Properties predicted by machine learning for known or invented materials.

AuGa2 on InGaAs2(110) by ML-r2SCAN with HSE06 band edges (remark: this method failed a lab check) -> Ec − EF at the interface 0.08 eV
Cu2ZnSnSe4 [Pmn21], (010) surface, from the bulk band edges by ML-r2SCAN meta-GGA -> E_vac − E_VBM 4.90 eV
NiRh2CoLa8 [P2/m, #10] by ML-r2SCAN meta-GGA -> compression modulus 35.8 GPa
Sc6Y4Te15 [Pmn2_1, #31], at 300 K by ML-r2SCAN meta-GGA -> lattice thermal conductivity κ_pure of isotopically pure material 1.10 W/m·K